Rough figures, taken from calculations and perturbed at random.

In the approximate DFT (r2SCAN) description of Cd_Al, Cd_Ga or Cd_In at the In0.5Al0.5P/In0.5Ga0.5P(001) interface (areal density 1.55 × 10¹⁴ cm⁻²), the segregation energy (from the interior of In0.5Ga0.5P) is about 0.02 eV.
In the approximate DFT (r2SCAN) description of the Ge/Si(001) heterojunction with Bi on an interfacial Ge or Si site (areal density 1.69 × 10¹⁴ cm⁻²), the energy relative to the main interface site (in place of Si, in the third atomic layer of Si) is 0.03 eV.
If you need the shift of the electron barrier for Sb substituting for Si in plane 3 (site 1, 4 Si neighbors) at the a-Pt0.50Si0.50/Si interface, sample 4, approximate HSE06 + spin-orbit coupling gives about -0.58 eV.
For C on O's site next to interstitial H in alpha-quartz SiO2 (P3221), the transition level above valence band (0/-1) at the approximate PBE0 level of theory is about 5.6 eV.
In the case of ML MoS2 in contact with Pb (111), the unrelaxed work of separation from approximate r²SCAN+rVV10 is about 0.09 J/m².
Approximate DFT (r2SCAN) | the Zn-on-Ga or Zn-on-In substitutional defect at the interface of In0.5Ga0.5As on (001) InP (areal density 0.72 × 10¹⁴ cm⁻²) | segregation energy (from the interior of In0.5Ga0.5As) | about 0.0 eV
For the HfSiO4–crystalline AlHf interface, with 4.5 interfacial O atoms per nm² (remark: a learned potential made the glass), approximate DFT (r2SCAN) gives the unrelaxed work of separation as about 2.57 J/m².
The predicted valence offset (film less substrate) for Sr3GaN3 (0001) (P63/m) with a La2O3 (0001) (P-3m1) overlayer, using approximate r²SCAN+rVV10 with HSE06 band edges, is about -2.04 eV.
Evaluating the segregation energy per defect for a Σ5(310) CSL boundary in Cu decorated with S at interstice no. 1 with approximate r²SCAN (VASP, on a learned potential's structure, cutoff ev: 450, mesh ang: 32) gives about -0.66 eV.
Turning to the Mn-on-Ga or Mn-on-In substitutional defect at the interface of In0.25Ga0.75N on (0001) GaN (areal density 2.85 × 10¹⁴ cm⁻²) (remark: a nearly equal site gives another shift), the approximate DFT (r2SCAN) segregation energy (from the interior of In0.25Ga0.75N) amounts to 0.07 eV.
With exchange and correlation described by approximate r²SCAN (VASP, relaxed), the segregation energy from the bulk for the Si/amorphous Ti0.50Si0.50 interface (sample 15) with As in place of Si at site 4 of layer 2 (neighboring atoms: 1 Ti and 4 Si) is -0.20 eV.
As for a N_O-La_Hf pair in hafnon (HfO4Si), the binding energy (positive if they attract) (between neutral defects) with approximate hybrid DFT (HSE06) comes out at 1.1 eV.
